According to ML-r2SCAN, Ba1 F1 La2 N4 Nb1 (C2, monoclinic) has a direction-averaged phonon thermal conductivity of the isotopically pure crystal at room temperature from the Boltzmann transport equation with r2SCAN of 2.47 W/(m·K). According to ML-r2SCAN+rVV10, Ba2 Mn1 S1 Se2 (Pnma, orthorhombic) (absolute temperature 300 K) has a lattice thermal conductivity without isotope scattering of 2.18 W/(m·K).